Surrogate-model predictions

## alpha-tin monoxide (space group P4/nmm, no. 129), defect pair of an Y-for-Sn substitution and an Ag-for-Sn substitution
ML-HSE06 results
binding energy Eb for neutral defects (positive if bound): 0.77 eV

## beta-Si3N4 (space group P63/m), Ca on Si's site next to Zr on Si's site
ML-predicted HSE06 results
binding energy Eb for neutral defects (positive if bound): 0.56 eV

## bixbyite indium oxide (space group Ia-3, no. 206), defect pair of a S-for-O substitution and an As-for-O substitution
ML-predicted HSE06 results
binding energy Eb for Fermi level at the host's own trapped hole's level (positive if bound): -4.14 eV

## 4H-silicon carbide (space group P63mc, no. 186), defect pair of interstitial Co and an In-for-Si substitution
ML-HSE06 results
binding energy Eb for neutral defects (positive if bound): 2.88 eV

## HZO (space group Pc, no. 7), defect pair of a Cu-for-Hf substitution and an Ag-for-Hf substitution, long-range-ordered alloy
ML-HSE06 results
binding energy Eb for Ag_Hf³⁻ + Cu_Hf²⁻ → (Ag_Hf–Cu_Hf)⁵⁻ (positive if bound): -0.34 eV

## tetragonal SrTiO3 (space group I4/mcm), Ga on Ti's site next to La on Sr's site
ML-HSE06 results
binding energy Eb for Ga_Ti¹⁺ + La_Sr¹⁺ → (Ga_Ti–La_Sr)²⁺ (positive if bound): -0.05 eV

## rutile SnO2 (space group P42/mnm), K on Sn's site next to La on Sn's site
ML-HSE06 results
binding energy Eb for K_Sn¹⁻ + La_Sn¹⁻ → (K_Sn–La_Sn)²⁻ (positive if bound): 0.61 eV

## A-lanthanum oxide, defect pair of an Y-for-La substitution and a C-for-La substitution
estimated HSE06 results
binding energy Eb for C_La¹⁺ + Y_La⁰ → (C_La–Y_La)¹⁺ (positive if bound): 0.38 eV

## zinc blende gallium arsenide, defect pair of an In-for-Ga substitution and a C-for-As substitution
surrogate HSE06 results
binding energy Eb for C_As¹⁻ + In_Ga⁰ → (C_As–In_Ga)¹⁻ (positive if bound): 0.07 eV

## corundum (alumina), defect pair of a S-for-O substitution and a N-for-O substitution
estimated HSE06 results
binding energy Eb for EF at midgap (positive if bound): 0.03 eV

## sphalerite zinc selenide, defect pair of a Mg-for-Zn substitution and a C-for-Se substitution
surrogate HSE06 results
binding energy Eb for C_Se⁰ + Mg_Zn⁰ → (C_Se–Mg_Zn)⁰ (positive if bound): 0.36 eV

## 2H-molybdenum disulfide, defect pair of interstitial O and a C-for-S substitution
ML-estimated HSE06 results
binding energy Eb for neutral defects (positive if bound): 1 eV

## zircon (ZrSiO4), defect pair of a Fe-for-Si substitution and a Cd-for-Zr substitution
ML-estimated HSE06 results
binding energy Eb for Cd_Zr⁰ + Fe_Si¹⁺ → (Cd_Zr–Fe_Si)¹⁺ (positive if bound): 0.53 eV

## cubic gallium phosphide, defect pair of a Ga-site vacancy and a Sr-for-Ga substitution
ML-predicted HSE06 results
binding energy Eb for neutral defects (positive if bound): 1.69 eV

## wurtzite GaN (space group P63mc), Br on N's site next to W on Ga's site
ML-HSE06 results
binding energy Eb for Br_N²⁺ + W_Ga¹⁺ → (Br_N–W_Ga)³⁺ (positive if bound): -0.71 eV

## diamond cubic silicon, defect pair of interstitial vanadium and F on a lattice site
estimated HSE06 results
binding energy Eb for neutral defects (positive if bound): 2.52 eV

## zinc-blende GaSb (space group F-43m), Li on Ga's site next to Si on Sb's site
estimated HSE06 results
binding energy Eb for neutral defects (positive if bound): -0.09 eV

## 2H-tungsten disulfide, defect pair of interstitial Co and a Ti-for-W substitution
surrogate HSE06 results
binding energy Eb for neutral defects (positive if bound): 1.89 eV

## monoclinic zirconia (space group P21/c, no. 14), defect pair of a W-for-Zr substitution and a P-for-O substitution
ML-estimated HSE06 results
binding energy Eb for P_O¹⁻ + W_Zr²⁺ → (P_O–W_Zr)¹⁺ (positive if bound): 1.52 eV

## zincite (zinc oxide), defect pair of interstitial H and a Be-for-Zn substitution
ML-predicted HSE06 results
binding energy Eb for neutral defects (positive if bound): 0.42 eV

## IGZO (space group P2/m, no. 10), defect pair of interstitial In and a Sn-for-In substitution, long-range-ordered alloy
surrogate HSE06 results
binding energy Eb for neutral defects (positive if bound): -0.31 eV

## β-Ga2O3 (space group C2/m), Mg on Ga's site next to Ta on Ga's site
estimated HSE06 results
binding energy Eb for Mg_Ga⁰ + Ta_Ga²⁺ → (Mg_Ga–Ta_Ga)²⁺ (positive if bound): 0.34 eV

## zinc-blende InP (space group F-43m), Hf on In's site next to interstitial Be
ML-estimated HSE06 results
binding energy Eb for EF at the VBM (positive if bound): -0.66 eV

## 2H-tungsten diselenide, defect pair of a N-for-Se substitution and a Ga-for-W substitution
surrogate HSE06 results
binding energy Eb for Ga_W¹⁻ + N_Se¹⁻ → (Ga_W–N_Se)²⁻ (positive if bound): -0.24 eV

## α-quartz SiO2 (space group P3221), Sr on Si's site next to a vacancy of Si
estimated HSE06 results
binding energy Eb for Sr_Si²⁻ + V_Si⁴⁻ → (Sr_Si–V_Si)⁶⁻ (positive if bound): -1.83 eV

## argutite (germanium dioxide), defect pair of a Hf-for-Ge substitution and a B-for-Ge substitution
ML-estimated HSE06 results
binding energy Eb for B_Ge⁰ + Hf_Ge⁰ → (B_Ge–Hf_Ge)⁰ (positive if bound): 0.42 eV

## cubic boron arsenide (space group F-43m, no. 216), defect pair of interstitial Fe and a Be-for-B substitution
ML-estimated HSE06 results
binding energy Eb for Be_B¹⁻ + Fe_i¹⁺ → (Be_B–Fe_i)⁰ (positive if bound): 0.85 eV

## CuAu-I ordered InGaAs2, defect pair of an I-for-As substitution and a Hf-for-Ga substitution, long-range-ordered alloy
ML-predicted HSE06 results
binding energy Eb for Hf_Ga¹⁺ + I_As²⁺ → (Hf_Ga–I_As)³⁺ (positive if bound): -0.64 eV

## h-boron nitride, defect pair of interstitial Mn and a Mg-for-B substitution
ML-estimated HSE06 results
binding energy Eb for Mg_B¹⁻ + Mn_i¹⁺ → (Mg_B–Mn_i)⁰ (positive if bound): 2.29 eV

## rutile titanium dioxide (space group P42/mnm, no. 136), defect pair of a Si-for-Ti substitution and a Na-for-Ti substitution
estimated HSE06 results
binding energy Eb for neutral defects (positive if bound): 0.51 eV

## CaF2 (space group Fm-3m), O on F's site next to Ti on Ca's site
ML-HSE06 results
binding energy Eb for O_F¹⁻ + Ti_Ca¹⁺ → (O_F–Ti_Ca)⁰ (positive if bound): 1.32 eV

## monoclinic HfO2 (space group P21/c), Li on Hf's site next to Mg on Hf's site
ML-predicted HSE06 results
binding energy Eb for Li_Hf³⁻ + Mg_Hf²⁻ → (Li_Hf–Mg_Hf)⁵⁻ (positive if bound): -1.08 eV